compound, space group, case, theory, ionisation energy [eV]
strontium metaantimonate, P-31m, "(0001) surface plane, from the bulk band edges", ML-HSE, 6.02